Formula & Functional & Unrelaxed work of adhesion [J/m2] \\
\hline
Fe(110)/ML antimonene junction & ML-r²SCAN+rVV10 & 1.65 \\
Ir(110)/ML h-BN junction & ML-r²SCAN+rVV10 & 1.02 \\
As(0001)/ML BiOBr junction & ML-r²SCAN+rVV10 & 0.24 \\
NbN(100)/ML MoS$_2$ junction & ML-r²SCAN+rVV10 & 1.23 \\
Os(0001)/ML WSSe (Se side down) junction & ML-r²SCAN+rVV10 & 1.15 \\
NiAl(110)/ML SnS junction & ML-r²SCAN+rVV10 & 1.08 \\
monolayer GaS on AuAl2(111) & ML-r²SCAN+rVV10 & 0.32 \\
ZrSiS/ML SnSe junction & ML-r²SCAN+rVV10 & 0.39 \\
monolayer GaSe on PtTe & ML-r²SCAN+rVV10 & 0.28 \\
Ir(110)/ML SnSe junction & ML-r²SCAN+rVV10 & 3.77 \\
Ta(110)/ML GaS junction & ML-r²SCAN+rVV10 & 4.96 \\
monolayer Sb2Te3 on Y(10-10) & ML-r²SCAN+rVV10 & 4.77 \\